Estimates for ideal, clean interfaces

| compound | method | remark | result |
|---|---|---|---|
| P63/mmc Ho(10-11) deposited on P63/mmc Cr2AlC(0001) | estimated r2SCAN+rVV10 | - | interface separation energy 3.53 J m⁻² |
| P6/mmm YB2(10-10) on P21/c MoO2(010) | estimated r2SCAN+rVV10 | - | interface separation energy 3.4 J m⁻² |
| Pnma SrCaGe(001) on R-3 ZnSnF6(01-12) | estimated r2SCAN+rVV10 | - | interface separation energy 1.88 J m⁻² |
| Pm-3m HfRu(100) on P42/mnm SnO2(110) | estimated r2SCAN+rVV10 | this method failed a lab check: work of separation | interface separation energy 4.59 J m⁻² |
| P6/mmm SrPd5(10-10) deposited on P63/mmc LaSeF(10-12) | estimated r2SCAN+rVV10 | this method failed a lab check: work of separation | interface separation energy 1.8 J m⁻² |
| R-3 Pd20Te7(01-12) deposited on P4/nmm BiOBr(001) | estimated r2SCAN+rVV10 | this method failed a lab check: work of separation | interface separation energy 0.44 J m⁻² |
| Fm-3m Rh(100) on I-4 ZnGa2Se4(001) | estimated r2SCAN+rVV10 | this method failed a lab check: work of separation | interface separation energy 2.41 J m⁻² |
| I4/mcm W5Si3(101) on P21/c MoO2(100) | estimated r2SCAN+rVV10 | - | interface separation energy 2.45 J m⁻² |
| Im-3m V(110) deposited on R-3m NaRhO2(10-14) | estimated r2SCAN+rVV10 | this method failed a lab check: work of separation | interface separation energy 3.71 J m⁻² |
| V(110)/TiO2-terminated SrTiO3(001) interface | estimated r2SCAN+rVV10 | this method failed a lab check: a work of adhesion's change between two substrates | work of interfacial separation per unit area 2.97 J m⁻² |
| P42/mnm TaO2(100) deposited on P-31c Ti6O(0001) | estimated r2SCAN+rVV10 | - | interface separation energy 4.04 J m⁻² |
| Cd(0001)/RuO2(101) interface | estimated r2SCAN+rVV10 | this method has passed no lab check, and failed one on pairs that react | work of interfacial separation per unit area 1.14 J m⁻² |